Surrogate-model predictions

1. Im-3m Ta(110) on Pm-3m SrMg(110): ML-estimated r²SCAN+rVV10 ideal work of separation (W_sep) 2.1 J/m^2
2. Ni3Sn4(100) [C2/m]/ZrGe2(010) [Cmcm] junction: ML-estimated r²SCAN+rVV10 ideal work of separation (W_sep) 2.9 J/m^2
3. BeAl2O4(100) [Pnma]/Sr2In2O5(100) [Ima2] junction: ML-estimated r²SCAN+rVV10 ideal work of separation (W_sep) 2.1 J/m^2
4. BaMoO3(100) [Pm-3m]/RuO2(110) [P4_2/mnm] junction: ML-estimated r²SCAN+rVV10 ideal work of separation (W_sep) 2.2 J/m^2
5. Cr(110) on Ta2O5(110): ML-estimated r²SCAN+rVV10 (remark: this method failed a lab check: a work of adhesion's change between two substrates) separation work 1.6 J/m^2
6. MoB(001) [I4_1/amd]/TiS3(001) [P2_1/m] junction: ML-estimated r²SCAN+rVV10 (remark: this method failed a lab check: work of separation) ideal work of separation (W_sep) 1.2 J/m^2
7. Co2MnSi(110) [Fm-3m]/CaS(100) [Fm-3m] junction: ML-estimated r²SCAN+rVV10 (remark: this method failed a lab check: work of separation) ideal work of separation (W_sep) 0.8 J/m^2
8. Au(100) [Fm-3m]/Al(100) [Fm-3m] junction: ML-estimated r²SCAN+rVV10 ideal work of separation (W_sep) 3 J/m^2